# Predictions of a model fitted to DFT for possibly hypothetical materials

With ML-HSE06, we obtain for Ni on Al's site in GaAl3N4 [Pm] (remark: further charges may be stable) an E(+/0) - E_VBM of 0.36 eV.
With ML-HSE06, we obtain for Se-site Cl in epsilon-gallium(II) selenide (remark: further charges may be stable) an E(+/0) - E_VBM of 1.18 eV.
With ML-HSE06, we obtain for a vacant O site in KSbB2O6 [No. 9] (remark: further charges may be stable) an E(+/0) - E_VBM of 2.75 eV.
With ML-HSE06, we obtain for a Te-on-In antisite defect in defect chalcopyrite zinc indium telluride (remark: further charges may be stable) an E(+/0) - E_VBM of 0.66 eV.
Calculations on As on Se's site in Mo4(P2Se6)3 [P-1] with ML-HSE06 (remark: further charges may be stable) yield an E(+/0) - E_VBM of 0.33 eV.
Calculations on Zn-site Ti in LaZnAsO [No. 167] with ML-r2SCAN with HSE06 band edges (remark: further charges may be stable) yield an E(+/0) - E_VBM of 0.86 eV.
With ML-r2SCAN with HSE06 band edges, we obtain for In-site Sn in indium(III) fluoride (InF3) [No. 167] (remark: further charges may be stable) an E(+/0) - E_VBM of 5.60 eV.
Calculations on C on N's site in GdSi3N5 [P212121] with ML-r2SCAN with HSE06 band edges (remark: further charges may be stable) yield an E(+/0) - E_VBM of 0.87 eV.